Estimates for ideal, clean interfaces

Task: estimate the ML-predicted r2SCAN+rVV10 result for C15 ZrW2 (100) on an orthorhombic KNbO3 (010) substrate (remark: this method failed a lab check: work of separation).
Answer: work of separation 1.92 J/m²

Q: What does ML-predicted r2SCAN+rVV10 give for orthorhombic VB (010) on a tetragonal YB4 (100) substrate?
A: The work of separation is 2.94 J/m².